Q: What does an ML model of a learned potential give for melt-quenched amorphous S₀.₇₁Sb₀.₁₆Si₀.₁₃?
A: The density is 2.68 g/cm³.

Q: What does an ML model of a learned potential give for melt-quenched amorphous Si₀.₈Al₀.₂O₁.₉?
A: The density is 2.25 g/cm³.

Task: estimate the ML model of a learned potential result for melt-quenched amorphous Se₀.₈₆Si₀.₁₄.
Answer: density 3.67 g/cm³

Q: What does an ML model of a learned potential give for melt-quenched amorphous Se₀.₆₈As₀.₁₇Sb₀.₁₅?
A: The density is 4.66 g/cm³.

Task: estimate the ML model of a learned potential result for melt-quenched amorphous silicon aluminum oxynitride (Al/(Si+Al) = 0.31, N/(N+O) = 0.21).
Answer: density 2.58 g/cm³

Q: What does an ML model of a learned potential give for melt-quenched amorphous Si₀.₇₂Ti₀.₂₂Y₀.₀₆O₁.₉₇?
A: The density is 2.57 g/cm³.

Task: estimate the ML model of a learned potential result for melt-quenched amorphous S₀.₃₃As₀.₃₂Te₀.₂₅Si₀.₁.
Answer: density 3.74 g/cm³

Task: estimate the ML model of a learned potential result for melt-quenched amorphous tellurium tantalum yttrium oxynitride (Ta/(Te+Ta+Y) = 0.23, Y/(Te+Ta+Y) = 0.19, N/(N+O) = 0.36).
Answer: density 5.62 g/cm³